## SnMg2 (I4/mcm), Sn and Mg on each other's sites, charge: 0
ML-r2SCAN+rVV10 results
energy cost of swapping two nearby atoms: 1.6 eV

## P63/mmc Ho(10-10) on Pnma YScO3(001)
ML-r2SCAN+rVV10 with HSE06 band edges results
remark: this method failed a lab check; 4f levels left out
n-type barrier height: 2.0 eV

## 2L-PdPS
ML-r2SCAN+rVV10 results
remark: this method failed a lab check
energy per unit area required to separate the layers: 0.44 J m-2

## Ra2MgMoO6 (Pnma)
ML-r2SCAN meta-GGA results
m_e*: 1.5 m_0

## P63/mmc Ru(10-11) on Cmc21 BaZnF4(010)
ML-r2SCAN+rVV10 with HSE06 band edges results
remark: this method failed a lab check
n-type barrier height: 1.8 eV

## Ag2RuF6 (P42/mnm)
ML-r2SCAN meta-GGA results
m_e*: 25 m_0

## Fe3Ca on amorphous Al2O3
ML-r2SCAN meta-GGA results
remark: a learned potential made the glass
ideal work of separation with unrelaxed surfaces: 2.2 J m-2

## a-BO1.29N0.14/GaAs heterojunction
ML-r2SCAN with hybrid band edges results
remark: a learned potential made the glass; this method failed a lab check
conduction-band edge of the insulator above that of the semiconductor: 4.1 eV

## amorphous Hf66Zr22La12 oxynitride with 42% N
ML-r2SCAN with HSE06's shift results
remark: a learned potential made the glass; this method failed a lab check
predicted Tauc band gap: 3.3 eV

## monolayer GeS on VS2
ML-r2SCAN+rVV10 with HSE06 band edges results
remark: this method failed a lab check
n-type barrier height: 2.1 eV

## amorphous As14Sb13Al19Se54
ML-r2SCAN+rVV10 results
remark: a learned potential made the glass
modulus of elasticity in tension: 26 GPa

## LaNi4Al (P-6m2)
ML-r2SCAN meta-GGA results
Drude plasma frequency calculated with r2SCAN: 3.4 eV

## film of Cu(001) on TiC(110) (rock salt structure)
ML-r2SCAN+rVV10 results
remark: this method failed a lab check
reversible work per unit area to separate the interface into two free surfaces: 3.6 J m-2

## (0001) CuB2O4 surface (R-3)
ML-r2SCAN meta-GGA results
E_surf: 0.9 J m-2

## Ta12WO33 (C2)
ML-r2SCAN meta-GGA results
hole effective mass: 7 m_0

## CsPtGa2 (R-3m)
ML-r2SCAN+rVV10 results
bulk modulus B_0: 43 GPa